Machine-learning estimates, not calculations

formula & theory & remark & work of separation [J/m²] \\
\hline
ZrGe$_2$(010)/BaAg$_5$(10$\bar{1}$0) stack & ML-predicted r2SCAN+rVV10 & - & 1.76 \\
CuScS$_2$(11$\bar{2}$0)/LaCuOS(001) stack & ML-predicted r2SCAN+rVV10 & - & 1.2 \\
LaCd(100)/LuS(100) stack & ML-predicted r2SCAN+rVV10 & - & 1.89 \\
LaGa$_2$(10$\bar{1}$2)/CuPN$_2$(101) stack & ML-predicted r2SCAN+rVV10 & this method failed a lab check: work of separation & 3.27 \\